Task: estimate the ML-r2SCAN shifted to the HSE06 gap+SOC result for BiMg2O2(PO4) (Pnma).
Answer: Abbe number 32.0

Q: What does ML-r²SCAN give for Mg1 Se3 Tb2 (P-3m1, No. 164)?
A: The absorption of a small sphere in water (400 to 700 nm) is 27.7 μm²/μm³.

Q: What does ML-r2SCAN+rVV10 give for Ba2 S1 Sb1 (R-3m, No. 166)?
A: The absorption of a small sphere in water (700 to 1350 nm) is 10.7 μm²/μm³.

Q: What does ML-r²SCAN give for Rb6CaAl5Bi3O16 (P-1)?
A: The estimated least direct gap with spin-orbit coupling is 3.59 eV.